These calculated values have been blurred a little, so none is exact

approximate hybrid DFT (HSE06) gives B on Si's site next to interstitial H in Si2N2O (Cmc21) a pairing energy (> 0 is attractive) for neutral defects of 5.33 eV.
approximate hybrid DFT (HSE06) gives C on O's site next to In on Ga's site in beta-Ga2O3 (C2/m) a (0/1−) acceptor level above the valence band of 4.16 eV.
approximate hybrid DFT (HSE06) predicts that an Al atom occupying a Sn lattice site complexed with a Ta atom occupying a Sn lattice site in cassiterite (stannic oxide) has a pairing energy (> 0 is attractive) for neutral defects of 2.58 eV.
approximate hybrid DFT (HSE06) predicts that a C-site vacancy in 4H-silicon carbide (#186) has a (2+/1+) double donor level below the conduction band of 1.58 eV.
approximate hybrid DFT (HSE06) predicts that a La atom occupying an Al lattice site complexed with a H interstitial defect in corundum (aluminium oxide) has a pairing energy (> 0 is attractive) for La<sub>Al</sub> (q = 0) + H<sub>i</sub> (q = -1) -> (La<sub>Al</sub>–H<sub>i</sub>) (q = -1) of -0.04 eV.
approximate hybrid DFT (HSE06) predicts that a Sc atom occupying a Mg lattice site complexed with a Mg-site vacancy in magnesia has a pairing energy (> 0 is attractive) for Sc<sub>Mg</sub> (q = +1) + V<sub>Mg</sub> (q = -2) -> (Sc<sub>Mg</sub>–V<sub>Mg</sub>) (q = -1) of 0.67 eV.
approximate DFT (r2SCAN) gives the N–vacancy pair moving on the O sublattice in hafnium orthosilicate (#141) (zircon-type, 1- charge state) (remark: At the highest saddle the closed shell isn't the lowest electronic state) a barrier to migration in the [0 1 0] direction of 4.09 eV.
approximate DFT (r2SCAN) gives Sn migration by the vacancy mechanism in GaN (P63mc) (wurtzite, on Ga's site, paired with a vacancy of Ga, charge -2) a migration barrier within the (0 0 1) plane of 2.45 eV.
approximate hybrid DFT (HSE06) predicts that a Sr atom occupying a Zr lattice site complexed with a H interstitial defect in monoclinic zirconium oxide (#14) (remark: the host may rearrange around Sr_Zr(0)) has a pairing energy (> 0 is attractive) for neutral defects of 3.32 eV.
approximate hybrid DFT (HSE06) gives a substitutional As atom complexed with a N interstitial defect in silicon a (2+/0) transition level above the valence band of 0.22 eV.
approximate hybrid DFT (HSE06) predicts that antisite Si on the N sublattice complexed with antisite Si on the N sublattice in beta-silicon nitride (remark: Si_N–Si_N(-4) may not be converged; some electrons of Si_N–Si_N(-4) may be the host's own) has a (2−/4−) transition level above the valence band of 5.52 eV.
approximate hybrid DFT (HSE06) predicts that Mg on In's site next to Se on P's site in zinc-blende InP (F-43m) has a pairing energy (> 0 is attractive) for Mg<sub>In</sub> (q = -1) + Se<sub>P</sub> (q = +1) -> (Mg<sub>In</sub>–Se<sub>P</sub>) (q = 0) of 0.63 eV.
approximate hybrid DFT (HSE06) gives a Mg atom occupying a Ga lattice site complexed with a Se atom occupying an As lattice site in gallium(III) arsenide a pairing energy (> 0 is attractive) for Fermi energy at the valence band edge of 0.56 eV.
approximate DFT (r2SCAN) predicts that Pd diffusing interstitially in boron arsenide (#216) (zinc-blende, neutral charge state) has a three-dimensional migration energy of 0.91 eV.
approximate hybrid DFT (HSE06) gives Sr on Hf's site next to Ti on Hf's site in HfO2 (Pca21) a (3−/4−) transition level below the conduction band of 0.64 eV.
approximate hybrid DFT (HSE06) predicts that Al on C's site next to As on C's site in C (Fd-3m) (remark: at or just beyond a band edge in HSE06) has a (0/2−) transition level above the valence band of 4.86 eV.